This document contains no calculations or measurements, only machine-learned estimates of what each named method would give. Some random noise has been added.

System: Mo at an interstitial site in the interfacial region of YB12/Si(110) (remark: an idealized interface); functional: ML-r2SCAN; segregation energy (energy change on moving the dopant from inside the semiconductor to its most stable interface site): -1.80 eV.
The ML-r2SCAN functional places the dopant segregation energy for a single Al atom replacing Ge at an interface site in the Hf2Au/Ge(110) stack (remark: an idealized interface) at -0.7 eV.
Estimated segregation energy (minimum dopant energy over interface sites minus its energy within the semiconductor) for Ge at a site normally held by Si at the junction of VCoSi and Si(111) (remark: an idealized interface) (ML-r2SCAN): -0.2 eV.
The value we adopt for the ML-r2SCAN energy of segregation (dopant at the optimal interface site minus dopant in the semiconductor) of Zr at an interstitial site sitting between the LaB6 film and the Si(001) surface (remark: an idealized interface) is about -2.3 eV.
The ML-r2SCAN value of the segregation energy (minimum dopant energy over interface sites minus its energy within the semiconductor) for CaGe on SiGe(001) with N substituting for Si at the interface (remark: an idealized interface) is -0.8 eV.
The segregation energy (dopant energy at the best interface site minus that inside the semiconductor) for the Nb3Ge/Si(001) interface with the Sb-on-Si substitution (remark: an idealized interface), according to ML-r2SCAN, is -1.2 eV.
At the ML-r2SCAN level, the minimum segregation energy (interface minus semiconductor interior, at the most favourable site) for a single Co interstitial at the interface of Si(001) with an overlayer of Lu (remark: an idealized interface) is -2.1 eV.
We report the ML-r2SCAN best-site segregation energy (interface minus semiconductor interior) for N at a site normally held by Si where amorphous Y2Zr2O7 meets Si3Ge(001) (remark: an idealized interface; a learned potential made the glass) as -2.12 eV.
ML-r2SCAN | substitutional B on the Si site at the interface between Yb3Si5 (AlB2 type with ordered vacancies) and SiGe(001) (remark: an idealized interface) | interface segregation energy (lowest-energy interface site minus semiconductor bulk site) | -0.9 eV
The short answer is that the ML-r2SCAN dopant segregation energy (positive if the dopant prefers the semiconductor interior to every interface site) for an extra Na atom between lattice sites at the buried interface of amorphous Ta0.8Zr0.2O2.4-covered SiGe3(001) (remark: an idealized interface; a learned potential made the glass) is about -2.7 eV.
The ML-r2SCAN best-site segregation energy for Lu on Si(111) with the S interstitial at the interface (remark: an idealized interface) is -3.1 eV.
In the case of one C atom in an interstitial position at the interface that Si(001) forms with WGe2 (MoSi2 type) (remark: an idealized interface), the dopant segregation energy (best interface site relative to the semiconductor interior, negative if the interface is preferred) from ML-r2SCAN is -2.65 eV.
We report the ML-r2SCAN segregation energy (energy change on moving the dopant from inside the semiconductor to its most stable interface site) for an interface between amorphous La2O3 and Si(001) containing substitutional Bi (remark: an idealized interface; a learned potential made the glass) as -0.16 eV.
